{"formula": "Cs2P2S6", "sg": "Immm", "case": "at 300 K", "xc": "ML-r²SCAN+rVV10", "frequency at which the normalised accumulated lattice thermal conductivity reaches 50% [cm^-1]": 29.9}
{"formula": "magnesium chloride MgCl2", "sg": "No. 60", "case": "at 300 K", "xc": "ML-r²SCAN", "frequency at which the normalised accumulated lattice thermal conductivity reaches 50% [cm^-1]": 73.0}
{"formula": "potassium gold arsenide K2AuAs", "sg": "No. 63", "case": "at 300 K", "xc": "ML-r²SCAN+rVV10", "frequency at which the normalised accumulated lattice thermal conductivity reaches 50% [cm^-1]": 28.9}
{"formula": "Gd3WO6(GaO3)", "sg": "No. 173", "case": "at 300 K", "xc": "ML-r²SCAN", "frequency at which the normalised accumulated lattice thermal conductivity reaches 50% [cm^-1]": 44.7}
{"formula": "nickel cadmium fluoride NiCdF4", "sg": "No. 65", "case": "at 300 K", "xc": "ML-r²SCAN+U", "frequency at which the normalised accumulated lattice thermal conductivity reaches 50% [cm^-1]": 68.4}
{"formula": "KBiPO4F", "sg": "Cc", "case": "at 300 K", "xc": "ML-r²SCAN", "frequency at which the normalised accumulated lattice thermal conductivity reaches 50% [cm^-1]": 38.3}
{"formula": "Li3TiGa4Si3Ag9O20", "sg": "No. 12", "case": "at 300 K", "xc": "ML-r²SCAN", "frequency at which the normalised accumulated lattice thermal conductivity reaches 50% [cm^-1]": 56.1}
{"formula": "SbAgSeS", "sg": "No. 4", "case": "at 300 K", "xc": "ML-r²SCAN", "frequency at which the normalised accumulated lattice thermal conductivity reaches 50% [cm^-1]": 19.6}
{"formula": "TbPr2O4I", "sg": "No. 123", "case": "at 300 K", "xc": "ML-r²SCAN", "frequency at which the normalised accumulated lattice thermal conductivity reaches 50% [cm^-1]": 77.3}
{"formula": "Ba2SrCa3F12", "sg": "I4/mcm", "case": "at 300 K", "xc": "ML-r²SCAN", "frequency at which the normalised accumulated lattice thermal conductivity reaches 50% [cm^-1]": 46.1}
{"formula": "ordered Mg0.5Hg0.5S", "sg": "No. 33", "case": "at 300 K", "xc": "ML-r²SCAN", "frequency at which the normalised accumulated lattice thermal conductivity reaches 50% [cm^-1]": 27.2}
{"formula": "CsFeGeS4", "sg": "No. 19", "case": "at 300 K", "xc": "ML-r²SCAN+rVV10", "frequency at which the normalised accumulated lattice thermal conductivity reaches 50% [cm^-1]": 37.9}
{"formula": "calcium yttrium osmium oxide Ca2YOsO6", "sg": "No. 14", "case": "at 300 K", "xc": "ML-r²SCAN", "frequency at which the normalised accumulated lattice thermal conductivity reaches 50% [cm^-1]": 65.4}
{"formula": "MnIn2TeS3", "sg": "No. 1", "case": "at 300 K", "xc": "ML-r²SCAN+rVV10", "frequency at which the normalised accumulated lattice thermal conductivity reaches 50% [cm^-1]": 32.7}
{"formula": "copper magnesium oxide CuMgO2", "sg": "No. 12", "case": "at 300 K", "xc": "ML-r²SCAN+U", "frequency at which the normalised accumulated lattice thermal conductivity reaches 50% [cm^-1]": 95}
{"formula": "CaEr2Te4", "sg": "P2/m", "case": "at 300 K", "xc": "ML-r²SCAN", "frequency at which the normalised accumulated lattice thermal conductivity reaches 50% [cm^-1]": 39.3}